{"formula": "Sr2ScGaO5", "sg": "Imma, #74", "xc": "ML-HSE06", "electronic part of the relative permittivity (εel)": 3.51}
{"formula": "non-crystalline silicon aluminum germanium oxide (Si0.46Al0.32Ge0.22O1.84)", "xc": "ML-r²SCAN+rVV10", "remark": "a learned potential made the glass", "Young's modulus E [GPa]": 72}
{"formula": "Au2Ga on a BeTe(001) substrate", "xc": "ML-r²SCAN with HSE06 band edges", "remark": "this method failed a lab check", "Schottky barrier height for electrons [eV]": 1.76}
{"formula": "Pb3GeO5", "sg": "P21, #4", "case": "P-on-Ge substitution", "xc": "ML-HSE06", "remark": "further charges may be stable", "(0/-) charge transition level above the VBM [eV]": 3.22}
{"formula": "monolayer arsenene on W(111)", "xc": "ML-r²SCAN+rVV10 with HSE06 band edges", "remark": "this method failed a lab check", "Schottky barrier height for electrons [eV]": 1.19}
{"formula": "dizinc stannate", "sg": "Pbam, #55", "case": "(111) facet, from the bulk band edges", "xc": "ML-HSE06", "E_vac − E_VBM [eV]": 7.48}
{"formula": "non-crystalline lanthanum yttrium titanium silicon oxide (La0.52Y0.25Ti0.13Si0.1O1.615)", "xc": "ML-r2SCAN", "remark": "a learned potential made the glass", "form. energy [eV atom⁻¹]": -3.47}
{"formula": "Na8InMo3N4", "sg": "P63/mmc", "xc": "ML-r²SCAN+rVV10", "enthalpy of formation [eV atom⁻¹]": -0.34}
{"formula": "non-crystalline silicon aluminum yttrium oxide (Si0.46Al0.44Y0.1O1.73)", "xc": "an ML model of a learned potential", "density [g cm⁻³]": 2.77}
{"formula": "C6H8O4", "sg": "P1, #1", "case": "(100) facet, from the bulk band edges", "xc": "ML-HSE06", "E_vac − E_VBM [eV]": 7.10}
{"formula": "amorphous P61Al20Y19 oxynitride with 17% N", "xc": "ML-r²SCAN+rVV10", "remark": "a learned potential made the glass", "Young's modulus E [GPa]": 88}
{"formula": "AgCoPtO4", "sg": "Imma, #74", "xc": "ML-r2SCAN", "mh* [mₑ]": 4.0}
{"formula": "amorphous Si58As24La18 oxynitride with 39% N", "xc": "ML-r2SCAN", "remark": "a learned potential made the glass", "form. energy [eV atom⁻¹]": -2.13}
{"formula": "Pt(100)/ML PtTe2", "xc": "ML-r²SCAN+rVV10", "unrelaxed interfacial cleavage energy [J m⁻²]": 2.09}
{"formula": "film of P0.7Lu0.3O2.2 on GaN", "xc": "ML-r²SCAN with hybrid band edges", "remark": "a learned potential made the glass; this method failed a lab check", "conduction-edge offset (insulator relative to the semiconductor) [eV]": 4.24}
{"formula": "Al0.25Ga0.75As0.375P0.625/AlAs0.75P0.25 on GaAs(001)", "xc": "ML-HSE06 with spin–orbit coupling", "remark": "this method failed a lab check", "valence band offset (first layer relative to the second layer) [eV]": 0.35}
{"formula": "Sr12CdSb2P16", "sg": "Ibam, #72", "xc": "ML-r²SCAN+rVV10", "enthalpy of formation [eV atom⁻¹]": -1.07}
{"formula": "AlCo5MoAu3", "sg": "R-3m, #166", "case": "(01-18) facet", "xc": "ML-r2SCAN", "vacuum work function [eV]": 4.83}
{"formula": "(H3O)4TiOsF12", "sg": "P-1", "xc": "ML-HSE06", "estimated VBM–CBM gap [eV]": 2.25}
{"formula": "Ag2MnV2O7", "sg": "P-421m, #113", "xc": "ML-r²SCAN+U", "mh* [mₑ]": 8.2}
{"formula": "Mg3NiSe2S2", "sg": "Pm", "xc": "ML-r²SCAN+rVV10", "enthalpy of formation [eV atom⁻¹]": -1.20}
{"formula": "ScGe on a diamond(111) substrate", "xc": "ML-r²SCAN with HSE06 band edges", "remark": "this method failed a lab check", "Schottky barrier height for electrons [eV]": 4.04}
{"formula": "BaBi2O4", "sg": "Pnma, #62", "case": "O diffusion via vacancies, ion charge: -2, path: the easiest", "xc": "ML-r²SCAN on a learned potential's paths", "migration barrier [eV]": 0.49}
{"formula": "AgHf4Zn2Al17", "sg": "R-3m", "xc": "ML-r2SCAN", "shear modulus μ [GPa]": 64}